Properties predicted by machine learning

| formula | symmetry | case | method | mean lattice thermal conductivity with one isotope of each element at 300 K by the Boltzmann equation in r2SCAN [W/(m K)] |
|---|---|---|---|---|
| triclinic Au4BaCaNb2S8 | P-1, #2 | temperature: 300 | ML-DFT (r2SCAN) | 0.6 |